According to ML-r2SCAN, the (1̄22) facet of CsLa₂Hg₂AuSe₆ (space group No. 1) has an ionization potential of 5.1 eV.
At the ML-r2SCAN level, Mg2ScGe2Rh3 (space group Fmm2) shows a bulk modulus of 129 GPa.
According to ML-r2SCAN+rVV10, ordered Ba₀.₂₅Ca₀.₇₅Li₄P₂ (space group No. 14) has a bulk modulus of 47 GPa.
According to ML-r2SCAN+rVV10 with HSE06 band edges, the W(110)/GaN(112̄0) interface has an electron barrier of 1.0 eV.
According to ML-r2SCAN with HSE06 band edges, YGa₆ on top of GaN(0001) (remark: this method failed a lab check) has an electron barrier of 0.9 eV.
According to ML-r2SCAN+rVV10 with HSE06 band edges, 1L-PtSe₂ contacted by Ru(112̄0) (remark: this method failed a lab check) has an electron barrier of 1.5 eV.
At the ML-r2SCAN+rVV10 with HSE06 band edges level, Fd-3m C(100) on I4/mcm SrS2(112), fit 3 shows a valence offset (film less substrate) of -0.7 eV.
At the ML-r2SCAN+rVV10 with HSE06 band edges level, 1L-WSSe (Se side down) contacted by RuAl(110) (remark: this method failed a lab check) shows an electron barrier of 1.0 eV.